Neural-network predictions for known or invented materials (not simulated directly)

With ML-r2SCAN, we obtain for Sm3Rh2Ge3 [Cmcm] a plasma frequency of 2.6 eV.
With ML-r2SCAN, we obtain for Ca3InPtSn2 [Imm2] a plasma frequency of 3.0 eV.